Properties predicted by machine learning for known or invented materials (not simulated directly).

Pb(001) on TiO2(100) (rutile structure) | ML-r2SCAN+rVV10 with HSE06 band edges | electron barrier: 0.32 eV
yttrium thiophosphate (space group R3m) | ML-DFT (r2SCAN) (remark: without LO-TO splitting) | top optical phonon: 581 cm-1
InAl2As3 (space group Cc), As vacancy | ML-DD-RSH-CAM (remark: further charges may be stable) | transition level above valence band (+1/0): 1.14 eV
RbCaF4·H2O (space group C2/c), (101) surface, from the bulk band edges | ML-r2SCAN+U | ionization energy: 7.80 eV
Mg1 Ni4 O8 (space group C2/m) | ML-hybrid DFT (HSE06) | predicted band gap: 2.00 eV
B4 La2 Rh5 (space group Fmmm), (001) face | ML-DFT (r2SCAN) | work function: 3.13 eV
MgCO3 (space group R-3c), interstitial Li | an ML model of the study of a defect (r2SCAN, against HSE06's band edges) (remark: further charges may be stable) | defect's formation energy in mid-gap, under the growth that favours it: 2.11 eV
Cu2 Ge1 (space group Pnma), (021) face | ML-DFT (r2SCAN) | work function: 4.64 eV
1L-TiS₃ supported on W(100) | ML-r2SCAN+rVV10 | unrelaxed work of separation: 6.12 J/m²
Sr2Mn(BO3)2 (space group C2/m) | ML-hybrid DFT (HSE06) | predicted band gap: 4.78 eV
1L-PdS₂ supported on Sn(100) | ML-r2SCAN+rVV10 | unrelaxed work of separation: 0.44 J/m²
Cd2Sb3I (space group C2/c) | ML-r2SCAN+rVV10 | hole mass: 0.58 m_e
C14H11NO (space group P21) | ML-vdW-DF3-opt2 | energy of formation: -0.04 eV/atom
B1 Ca2 Fe9 Ni3 P7 (space group R-3m) | ML-r2SCANh | predicted band gap: 0.00 eV
AgZn2GaS4 (space group Pmn21), (110) surface | an ML model of the study of adsorption in HSE06 (starting from r2SCAN's structures) | adsorption energy of CO by HSE06: -0.29 eV
KNb₀.₅Sb₀.₅O₃/BaSnO₃ on YInO₃(001) | an ML model of a dielectric-dependent hybrid with spin–orbit coupling (remark: this method failed a lab check) | hole barrier from the first layer into the second: 0.18 eV
Ba2SrAs2 (space group P21/c) | ML-DFT (r2SCAN) | electronic permittivity by r2SCAN: 6.92
Cu2 O4 Zn3 (space group R-3m) | ML-r2SCAN+U | energy of formation: -1.23 eV/atom
Ba2AtBr3 (space group R-3m) | ML-r2SCAN+rVV10 | energy of formation: -2.33 eV/atom
amorphous Zr₃₅Cu₂₅B₄₀ (at.%) | ML-DFT (r2SCAN) (remark: a learned potential made the glass) | formation energy: -0.32 eV/atom
B2 P4 Si1 (space group I-4), V_Si, at the defect's most favorable μ limit | ML-r2SCAN+rVV10 with HSE06 band edges (remark: further charges may be stable) | formation energy with Fermi level in mid gap: 2.77 eV
Cs1 F4 Tl1 (space group Pbcm), Co_Tl | an ML model of the study of a defect (r2SCAN, against HSE06's band edges) (remark: further charges may be stable) | defect's formation energy in mid-gap, under the growth that favours it: 0.12 eV
Tl2Sn2O3 (space group C2/c), (110) surface | ML-r2SCAN+rVV10 | ionization energy: 4.52 eV
RbLaS₂(10-14)/cubic C(110) heterojunction, fit 2 | ML-r2SCAN+rVV10 with HSE06 band edges | valence offset (film less substrate): -0.30 eV
Re1 Si2 V5 (space group P-4m2) | ML-DFT (r2SCAN) | predicted band gap: 0.00 eV
amorphous Cu42Nb23Ta18Ca17 oxide | ML-DFT (r2SCAN) (remark: a learned potential made the glass) | static dielectric constant: 17.9
amorphous Ta50Ge22S10Te18 | ML-DFT (r2SCAN) (remark: a learned potential made the glass) | static dielectric constant: 19.3
Au2 Cu1 Th6 (space group Pm) | ML-DFT (r2SCAN) | bulk modulus: 74 GPa
ScPtB4 (space group Amm2) | ML-DFT (r2SCAN) | predicted band gap: 0.00 eV
amorphous Si54La25Mg21 oxynitride with 17% N | ML-r2SCAN+rVV10 (remark: a learned potential made the glass) | formation energy: -2.88 eV/atom
MgAs₄(100)/RbErS₂(10-14) heterojunction, fit 2 | ML-r2SCAN+rVV10 with HSE06 band edges (remark: 4f levels left out) | valence offset (film less substrate): 1.29 eV
magnesium gallium oxide (space group R3m) | ML-hybrid DFT (HSE06) | electronic permittivity: 3.39